Neural-network predictions for materials that may not exist.

Calculations on the (103) surface plane of tetragonal lithium beryllium phosphide (LiBe4P3) (space group #107) (from the bulk band edges) with ML-DFT (r2SCAN) yield an IP of 4.5 eV.